Neural-network predictions for materials that may not exist.

Calculations on the tetragonal NbRu(101)/cubic In₂O₃(100) contact with ML-r²SCAN+rVV10 with HSE06 band edges (remark: this method failed a lab check) yield an electron barrier of -0.45 eV.
Calculations on Tl₃Mn₂CrS₆(110) surface (space group I4̄3m) with ML-r²SCAN+rVV10 yield a surface energy of 0.46 J/m2.
With ML-r²SCAN+rVV10, we obtain for orthorhombic GeSe(100) with a cubic HoMg(100) overlayer (remark: this method failed a lab check) a work of separation of 2.78 J/m².
With ML-r2SCAN, we obtain for Ru₂BeO (space group P3m1) a shear modulus of 117 GPa.
Calculations on P212121 BaSiO3(001) on Pnma TaVO5(100) with ML-r²SCAN+rVV10 with HSE06 band edges yield a valence offset (film less substrate) of 0.78 eV.
Calculations on CoAgSnTeS₂ (space group P2₁2₁2₁) with ML-HSE06, on the structure from r²SCAN+rVV10 yield an electronic permittivity in HSE06 of 12.1.
With ML-PBEsol, we obtain for BiAlMoO₆(010) surface (space group Pna2₁) an ionization potential of 7.14 eV.
Calculations on a film of ZrGe on AlSb(110) with ML-r2SCAN yield an interface energy of 0.92 J/m².